Estimated by a model fitted to DFT

| formula | theory | remark | work of separation [J/m²] |
|---|---|---|---|
| Pt(001)/Sr-terminated SrHfO3(010) interface | estimated r2SCAN+rVV10 | this method failed a lab check: a work of adhesion's change between two substrates | 1.5 |
| tetragonal GeO2(100)/cubic BaZrO3(110) stack | estimated r2SCAN+rVV10 | - | 1.68 |
| monoclinic ZnAs2(010)/tetragonal Nd2O2Te(103) stack | estimated r2SCAN+rVV10 | - | 0.53 |
| cementite-type Cr3C(011)/cubic LaRu2(110) stack | estimated r2SCAN+rVV10 | - | 4.95 |
| rhombohedral Ni3Se2(10-11)/tetragonal CdGeAs2(100) stack | estimated r2SCAN+rVV10 | this method failed a lab check: work of separation | 1.08 |
| cubic TiN(100)/hexagonal ScB2(10-11) stack | estimated r2SCAN+rVV10 | - | 2.01 |
| CoAl(110) on Ti5Si3(10−10) (Mn5Si3 structure) | estimated r2SCAN+rVV10 | this method has passed no lab check, and failed one on pairs that react | 4.09 |
| fcc Au(111)/rhombohedral Bi3Se4(0001) stack | estimated r2SCAN+rVV10 | - | 0.69 |
| cubic AuZn(110)/hexagonal K3Bi(10-10) stack | estimated r2SCAN+rVV10 | this method failed a lab check: work of separation | 0.8 |
| cubic PrB6(111)/orthorhombic LaInO3(110) stack | estimated r2SCAN+rVV10 | this method failed a lab check: work of separation | 1.66 |
| P63/mmc Dy(10-11) on Pm-3m CoAl(110) | estimated r2SCAN+rVV10 | - | 3.17 |
| orthorhombic SrRuO3(100)/rock-salt CdO(100) stack | estimated r2SCAN+rVV10 | this method failed a lab check: work of separation | 1.2 |
| R-3m Y2C(0001) on I4/mcm Ta2Ni(110) | estimated r2SCAN+rVV10 | - | 3.04 |
| orthorhombic PtGe2(101)/monoclinic Co2Al9(001) stack | estimated r2SCAN+rVV10 | - | 2.93 |
| cubic ZrB12(111)/kagome CoSn(20-21) stack | estimated r2SCAN+rVV10 | - | 3.44 |
| cubic CoSi(110)/orthorhombic GaO2H(100) stack | estimated r2SCAN+rVV10 | this method failed a lab check: work of separation | 0.53 |